Estimated by a model fitted to DFT

estimated r2SCAN+rVV10 gives YPt3(110) on TaP(001) a work of separation per unit area of 5.07 J/m^2.

estimated r2SCAN+rVV10 gives Th(110) on TiTc(110) a work of separation per unit area of 3.3 J/m^2.

estimated r2SCAN+rVV10 predicts that P-3m1 AgScSe2(10-10) on Pnma SrSnO3(010) has a work of separation per unit area of 1.35 J/m^2.

estimated r2SCAN+rVV10 predicts that InTe(111) on Ta2C(0001) has a work of separation per unit area of 2.48 J/m^2.

estimated r2SCAN+rVV10 gives P4/mmm MnPt(001) on Fd-3m CoAl2O4(100) (remark: this method failed a lab check: work of separation) a work of separation per unit area of 2.74 J/m^2.

estimated r2SCAN+rVV10 predicts that Ta2AlC(0001) on c-BN(110) (remark: this method failed a lab check: work of separation) has a work of separation per unit area of 3.44 J/m^2.

estimated r2SCAN+rVV10 predicts that LuIr2(110) on NbP(103) has a work of separation per unit area of 3.81 J/m^2.

estimated r2SCAN+rVV10 gives LiCl(110) covered by Ba(110) (remark: this method failed a lab check: a work of adhesion's change between two substrates) an interface separation energy of 0.48 J/m^2.

estimated r2SCAN+rVV10 gives NbGe2(10-10) on Pt3Ge(101) a work of separation per unit area of 3.09 J/m^2.

estimated r2SCAN+rVV10 gives TiTe2(0001) on GaP(111)B (remark: this method failed a lab check: work of separation) a work of separation per unit area of 0.48 J/m^2.

estimated r2SCAN+rVV10 predicts that LaB6(111) on InN(10-10) (remark: this method failed a lab check: work of separation) has a work of separation per unit area of 1.79 J/m^2.

estimated r2SCAN+rVV10 predicts that Fm-3m NbC(100) on Fm-3m YSe(100) has a work of separation per unit area of 1.33 J/m^2.

estimated r2SCAN+rVV10 predicts that C2/m NbTe2(20-1) on Fm-3m CeO2(111) (remark: this method failed a lab check: work of separation) has a work of separation per unit area of 0.47 J/m^2.

estimated r2SCAN+rVV10 predicts that Pb(100) on KI(100) (remark: this method failed a lab check: work of separation) has a work of separation per unit area of 0.27 J/m^2.

estimated r2SCAN+rVV10 gives FePt(001) on HgIn(11-20) a work of separation per unit area of 2.69 J/m^2.

estimated r2SCAN+rVV10 predicts that Ti2C(100) on AuI(001) (remark: this method failed a lab check: work of separation) has a work of separation per unit area of 1.05 J/m^2.